Output of a DFT surrogate for materials that may not exist:

At the ML-r²SCAN level, InSc5Ba3Cs4As2O11 (Pm) shows an E_coh per atom of 5.3 eV per atom.